# Values estimated by a neural network for materials that may not exist (not first-principles results)

With ML-r²SCAN+U, we obtain for Ba2CoF6 (P-1) (at 300 K) a lattice heat conductivity of 1.64 W/m-K. With ML-r²SCAN+rVV10, we obtain for Cu2BaSnTe4 (I-4, No. 82) (calculated at 300 K) a lattice heat conductivity of 1.20 W/m-K. Calculations on Ge2S (Cmcm, No. 63) (calculated at 300 K) with ML-r²SCAN+rVV10 yield a lattice heat conductivity of 11.1 W/m-K. Calculations on TlGdMo2O8 (P3m1, No. 156) (calculated at 300 K) with ML-r²SCAN yield a lattice heat conductivity of 0.75 W/m-K. Calculations on Ni2SnInAs4 (I-4, No. 82) (calculated at 300 K) with ML-r²SCAN yield a lattice heat conductivity of 5.6 W/m-K. Calculations on LuScAl2O6 (Pmn2_1, No. 31) (calculated at 300 K) with ML-r²SCAN yield a lattice heat conductivity of 8.3 W/m-K. Calculations on TaNbIr2Ge2 (Pm) (at 300 K) with ML-r²SCAN yield a lattice heat conductivity of 23.8 W/m-K. Calculations on Cu4SnCl2Se (I-42m, No. 121) (calculated at 300 K) with ML-r²SCAN+rVV10 yield a lattice heat conductivity of 0.72 W/m-K.